A fitted model's guesses for possibly hypothetical materials (not first-principles results).

[ML-r2SCAN+rVV10] amorphous Si23Te41Se36 (at.%) (remark: a learned potential made the glass): formation energy E_f = -0.2 eV per atom
[ML-r2SCAN+rVV10] amorphous (Al2O3)0.85(B2O3)0.15 (remark: a learned potential made the glass): formation energy E_f = -3.1 eV per atom
[ML-r2SCAN+rVV10] amorphous (ZrO2)0.773(Ta2O5)0.129(Al2O3)0.098 (remark: a learned potential made the glass): formation energy E_f = -3.5 eV per atom
[ML-r2SCAN+rVV10] amorphous (SiO2)0.827(B2O3)0.117(CaO)0.056 (remark: a learned potential made the glass): formation energy E_f = -2.9 eV per atom
[ML-r2SCAN+rVV10] amorphous As5Te93S2 (at.%) (remark: a learned potential made the glass): formation energy E_f = 0.1 eV per atom
[ML-r2SCAN] Mo42Ti34B24 glass (at.%) (remark: a learned potential made the glass): formation energy E_f = -0.1 eV per atom
[ML-r2SCAN+rVV10] amorphous Ga26Ge10Te47Si17 (remark: a learned potential made the glass): formation energy E_f = -0.1 eV per atom
[ML-r2SCAN+rVV10] amorphous In35C65 (at.%, 2.449 g/cc) (remark: a learned potential made the glass): formation energy E_f = 0.3 eV per atom
[ML-r2SCAN+rVV10] amorphous Nb80Mo10Hf10 oxide (remark: a learned potential made the glass): formation energy E_f = -2.9 eV per atom
[ML-r2SCAN+rVV10] amorphous (Y2O3)0.316(TiO2)0.421(SiO2)0.263 (remark: a learned potential made the glass): formation energy E_f = -3.5 eV per atom
[ML-r2SCAN] amorphous Co79Al12Hf9 (remark: a learned potential made the glass): formation energy E_f = -0.1 eV per atom
[ML-r2SCAN] Mo80Zr20 glass (at.%) (remark: a learned potential made the glass): formation energy E_f = 0.3 eV per atom
[ML-r2SCAN+rVV10] amorphous Si88Mo12 oxynitride with 78% N (remark: a learned potential made the glass): formation energy E_f = -1.4 eV per atom
[ML-r2SCAN+rVV10] amorphous Te45Si29Zr20Zn6 oxide (remark: a learned potential made the glass): formation energy E_f = -2.2 eV per atom
[ML-r2SCAN] Co62P38 glass (at.%) (remark: a learned potential made the glass): formation energy E_f = -0.3 eV per atom
[ML-r2SCAN+rVV10] amorphous (SnO2)0.548(In2O3)0.153(Al2O3)0.121(ZnO)0.178 (remark: a learned potential made the glass): formation energy E_f = -2.0 eV per atom
[ML-r2SCAN] Fe75Mo12B13 glass (at.%) (remark: a learned potential made the glass): formation energy E_f = 0.1 eV per atom
[ML-r2SCAN+rVV10] amorphous (HfO2)0.73(TiO2)0.19(SiO2)0.08 (remark: a learned potential made the glass): formation energy E_f = -3.6 eV per atom
[ML-r2SCAN+rVV10] amorphous B54H37Si9 at 1.526 g/cm³ (remark: a learned potential made the glass): formation energy E_f = 0.1 eV per atom
[ML-r2SCAN+rVV10] amorphous B70C30 (at.%, 1.972 g/cc) (remark: a learned potential made the glass): formation energy E_f = 0.4 eV per atom
[ML-r2SCAN+rVV10] amorphous Si61C23H16 (1.996 g/cc) (remark: a learned potential made the glass): formation energy E_f = 0.3 eV per atom
[ML-r2SCAN+rVV10] amorphous La85Al8Ta7 oxide (remark: a learned potential made the glass): formation energy E_f = -3.6 eV per atom
[ML-r2SCAN+rVV10] amorphous Zr0.87Al0.09Sr0.04O1.748N0.112 (remark: a learned potential made the glass): formation energy E_f = -3.5 eV per atom
[ML-r2SCAN+rVV10] amorphous Si97Ba3 oxynitride with 19% N (remark: a learned potential made the glass): formation energy E_f = -2.5 eV per atom
[ML-r2SCAN+rVV10] amorphous C60H40 (1.777 g/cc) (remark: a learned potential made the glass): formation energy E_f = 0.2 eV per atom
[ML-r2SCAN+rVV10] amorphous (Al2O3)0.351(HfO2)0.338(SiO2)0.311 (remark: a learned potential made the glass): formation energy E_f = -3.3 eV per atom
[ML-r2SCAN+rVV10] amorphous (SiO2)0.494(CaO)0.382(Al2O3)0.124 (remark: a learned potential made the glass): formation energy E_f = -3.2 eV per atom
[ML-r2SCAN+rVV10] amorphous Si0.53Al0.19Y0.18Zr0.1O0.726N0.726 (remark: a learned potential made the glass): formation energy E_f = -2.3 eV per atom
[ML-r2SCAN+rVV10] amorphous Si56Sb8Te32Se4 (at.%) (remark: a learned potential made the glass): formation energy E_f = 0.1 eV per atom
[ML-r2SCAN] amorphous Ni46B54 (at.%) (remark: a learned potential made the glass): formation energy E_f = -0.1 eV per atom
[ML-r2SCAN] Co59Ni31B10 glass (at.%) (remark: a learned potential made the glass): formation energy E_f = 0.1 eV per atom
[ML-r2SCAN+rVV10] amorphous Hf44Si30Al26 oxide (remark: a learned potential made the glass): formation energy E_f = -3.3 eV per atom